compound	space group	case	functional	result
CrRh4Ni	#123	-	ML-r2SCAN	predicted band gap 0.00 eV
zirconium	#191	isolated Ir impurity	ML-r2SCAN	heat of solution from its element -0.76 eV